Estimates for ideal, clean interfaces

| Formula | Functional | Remark | Work of separation [J/m²] |
|---|---|---|---|
| film of NiAl(110) on InBO3(10-11) | ML-estimated r2SCAN+rVV10 | this method failed a lab check: work of separation | 1.3 |
| Cmcm HfGe2(010) on Cmcm TiSi2(001) | ML-estimated r2SCAN+rVV10 | - | 2.5 |
| film of Ti2O(01-11) on NbB(010) | ML-estimated r2SCAN+rVV10 | - | 3.4 |
| film of orthorhombic BaTiO3(100) on AlAs(100) | ML-estimated r2SCAN+rVV10 | - | 1.8 |
| film of Y5Si3(0001) on La2BiO2(101) | ML-estimated r2SCAN+rVV10 | - | 2.1 |
| film of SiTe2(0001) on AgI(100) | ML-estimated r2SCAN+rVV10 | this method failed a lab check: work of separation | 0.3 |
| P4bm Ba2TiSi2O8(100) on P-6m2 GaSe(0001) | ML-estimated r2SCAN+rVV10 | - | 0.3 |
| film of Al(110) on ScSb(100) | ML-estimated r2SCAN+rVV10 | - | 1 |
| film of SrSn(010) on TmMg(110) | ML-estimated r2SCAN+rVV10 | - | 1.2 |
| film of ZrRu(110) on V2AlC(0001) | ML-estimated r2SCAN+rVV10 | - | 4.5 |
| film of ZrSi2(010) on tetragonal ZrO2(100) | ML-estimated r2SCAN+rVV10 | this method failed a lab check: work of separation | 1.8 |
| film of NdPt2(100) on MgSiAs2(101) | ML-estimated r2SCAN+rVV10 | this method failed a lab check: work of separation | 2.3 |
| film of RbI(100) on La2Sn2O7(100) | ML-estimated r2SCAN+rVV10 | - | 0.8 |
| film of fcc Co(110) on Hf2Si(211) | ML-estimated r2SCAN+rVV10 | - | 4 |
| C2/c Ba2ZnO3(001) on R-3 CaSnO3(01-12) | ML-estimated r2SCAN+rVV10 | - | 1.4 |
| Fm-3m PtSn2(111) on Cmcm YGe3(001) | ML-estimated r2SCAN+rVV10 | - | 1.2 |
| film of Hf3Si2(110) on ScSi(010) | ML-estimated r2SCAN+rVV10 | - | 2.9 |
| Pt(111)/Sr-terminated SrZrO3(010) (orthorhombic perovskite type) interface | ML-estimated r2SCAN+rVV10 | this method failed a lab check: a work of adhesion's change between two substrates | 1.2 |
| film of MnF2(100) on PbZrO3(100) | ML-estimated r2SCAN+rVV10 | - | 0.6 |
| Pbcn FeAl3Si2(001) on Pm-3m SrMg(100) | ML-estimated r2SCAN+rVV10 | - | 2.6 |
| P-3m1 SiTe2(10-10) on F-43m ZnS(111)A | ML-estimated r2SCAN+rVV10 | this method failed a lab check: work of separation | 0.8 |
| film of perovskite CaSnO3(010) on NaHoS2(10-14) | ML-estimated r2SCAN+rVV10 | - | 1.7 |
| film of ZrS(001) on Fe2B(001) | ML-estimated r2SCAN+rVV10 | - | 2.6 |
| Ti(0001)/HfO2(110) (polar orthorhombic hafnia structure) interface | ML-estimated r2SCAN+rVV10 | this method failed a lab check: a work of adhesion's change between two substrates | 2.7 |
| film of MnF2(100) on Ca3SiO(001) | ML-estimated r2SCAN+rVV10 | - | 1.7 |
| Cr(110)/CaCO3(10−14) (calcite type) interface | ML-estimated r2SCAN+rVV10 | this method failed a lab check: a work of adhesion's change between two substrates | 1.1 |
| film of Cu3Sn(100) on ScPt3(111) | ML-estimated r2SCAN+rVV10 | - | 3.5 |
| film of NbIr(100) on Ti3InN(111) | ML-estimated r2SCAN+rVV10 | - | 5 |
| F-43m CuCl(110) on Fm-3m Na2Se(110) | ML-estimated r2SCAN+rVV10 | - | 0.6 |
| film of Cu3Au(100) on InBi(001) | ML-estimated r2SCAN+rVV10 | - | 1.3 |
| film of Au2O3(110) on InGaAs2(112) [zincblende (110)] | ML-estimated r2SCAN+rVV10 | - | 2.7 |
| film of NiSi(001) on Sr3As4(010) | ML-estimated r2SCAN+rVV10 | this method failed a lab check: work of separation | 1.3 |